Estimated by a model fitted to DFT

## monoclinic hafnium dioxide (space group P2₁/c, #14), Hᵢ–Niᵢ
ML-estimated hybrid DFT (HSE06) results
remark: shallow levels aren't counted
transition level ε(3+/2+) measured from the VBM: 2.08 eV

## 3C-silicon carbide, O_{C}–S_{C}
surrogate hybrid DFT (HSE06) results
remark: shallow levels aren't counted
transition level ε(4+/2+) measured from the VBM: 0.7 eV